Neural-network predictions for materials that may not exist.

amorphous indium-tellurium (40 at.% In and 60 at.% Te)
functional: ML-r2SCAN+rVV10
remark: a learned potential made the glass
average coordination number: 3.3

a-Ga–Zn–Se (44 at.% Ga, 17 at.% Zn and 39 at.% Se)
functional: ML-r2SCAN+rVV10
remark: a learned potential made the glass
average coordination number: 4.1